| compound | method | remark | result |
|---|---|---|---|
| c-BN(110) with an Er3Si5 overlayer | ML-DFT-r2SCAN | - | specific interface energy γi 2.72 J/m² |
| hafnium carbide (100)/silicon(110) stack, fit 2 | ML-r²SCAN+rVV10 | this method failed a lab check | ideal work of separation 1.95 J/m² |